Provenance: each value below was estimated by a machine-learned model emulating the named method, and none was calculated or measured. Some random noise has been added.

In this work, the segregation energy per atom (most stable interface position minus a position inside the semiconductor) for the Fe_i defect at the interface of NbSi2 (CrSi2 type) on SiGe(001) (remark: an idealized interface) at the surrogate r²SCAN level is -3.9 eV.
The table lists the surrogate r²SCAN segregation energy for the C-on-Si substitution where WGe2 meets Si(001) (remark: an idealized interface) as -0.9 eV.
Method: surrogate r²SCAN; property: interfacial dopant segregation energy; structure: a single S atom replacing Si at the Si(110) face beneath a layer of EuSi2 (remark: an idealized interface); value: -3.8 eV.
Estimated dopant segregation energy (positive if the dopant prefers the semiconductor interior to every interface site) for LaZn on Si(001) with one Zr atom in an interstitial position at the interface (remark: an idealized interface) (surrogate r²SCAN): about -1.3 eV.
We report the surrogate r²SCAN minimum segregation energy (interface minus semiconductor interior, at the most favourable site) for Mo on Ge(001) with S at a site normally held by Ge at the interface (remark: an idealized interface) as -2.2 eV.
System: the VNi3/Si(110) interface with a single Ta interstitial (remark: an idealized interface); functional: surrogate r²SCAN; segregation energy (negative when the best interface site is more stable than a site inside the semiconductor): -2.9 eV.
Applied to one Ta atom in an interstitial position at the junction of PdAs2 and Si(001) (remark: an idealized interface), surrogate r²SCAN gives the segregation energy (dopant energy at the best interface site minus that inside the semiconductor) as about -2.3 eV.
